# Predictions of a model fitted to DFT (not calculations)

At the ML-r2SCAN+rVV10 with HSE06 band edges level, 1L-MoSSe (S side down) supported on Rh(110) (remark: this method failed a lab check) shows a Schottky barrier Φ_n of 0.71 eV.